Learned estimates of DFT results (not first-principles results).

1. monolayer ZrSe2 on Co(10-10): ML-r2SCAN+rVV10 with HSE06 band edges (remark: this method failed a lab check) electron barrier 0.30 eV
2. CdMg$_2$Se$_3$ [Cc, #9], substitutional Cr impurity at the Mg site (CrMg): ML-r2SCAN+rVV10 with HSE06 band edges (remark: further charges may be stable) transition level above valence band (+1/0) 1.06 eV
3. Ca$_{0.79}$B$_{0.21}$O$_{1.1}$ glass: ML-r2SCAN+rVV10 (remark: a learned potential made the glass) Young's modulus 68 GPa
4. SrYF5 [C2/c], Mn on Y's site, in the growth that favours it most: ML-r2SCAN with HSE06 band edges (remark: further charges may be stable) formation energy with Fermi level in mid gap 0.08 eV
5. C$_{15}$H$_{14}$N$_2$O [P$\bar{1}$, #2], neutral C-site vacancy (VC), in the carbon-rich limit: ML-r2SCAN+rVV10 formation energy 0.21 eV
6. Co$_2$HfO$_6$Sn [P3, #143]: ML-r2SCAN+U and PBEsol+U static dielectric constant 15.3
7. Al$_2$BNi$_6$(331) surface [Fm$\bar{3}$m, #225]: ML-DFT (r2SCAN) surface energy 2.24 J/m2
8. Mo$_3$Ge on diamond(110): ML-r2SCAN with HSE06 band edges (remark: this method failed a lab check) electron barrier 4.34 eV
9. half-Heusler AuHoPb(111) surface: ML-DFT (r2SCAN) adsorption energy of CO by r2SCAN -1.42 eV
10. a-SiO$_2$/a-HfO$_2$ (oxide layer: 75% Ti + 25% P): ML-DFT (r2SCAN) (remark: a learned potential made the glass; this method failed a lab check; the HfO2 is largely crystalline) threshold shift -0.207 V
11. BCaF$_2$GaO$_3$ [C2/c, #15], O on the F site (OF), growth conditions giving the lowest defect formation energy: ML-r2SCAN with HSE06 band edges (remark: further charges may be stable) formation energy with Fermi level in mid gap 0.76 eV
12. HfGe$_2$ on 3C-SiC(110): ML-r2SCAN with HSE06 band edges (remark: this method failed a lab check) electron barrier 0.58 eV